Machine-learning estimates, not calculations

compound & system & theory & result \\
\hline
quartz-type GeO2 & 1NN complex of the W_Ge substitutional defect with one H atom in an interstitial position & ML-predicted HSE06 & binding energy (positive if they attract) (between neutral defects) 1.14 eV \\
α-Al2O3 & O atom at an interstitial site beside a Be interstitial & ML-predicted HSE06 & binding energy for all-neutral constituents 6.22 eV \\
orthorhombic Si2N2O & N at an O site paired with the Si vacancy & ML-HSE06 & binding energy (positive if they attract) (N_O(+1) + v_Si(+1) → N_O–v_Si(+2)) 3.54 eV \\
wurtzite AlN & Cr at an interstitial site paired with O at a site normally held by N at nearest-neighbour distance & ML-HSE06 & binding energy evaluated at mid-gap -0.59 eV \\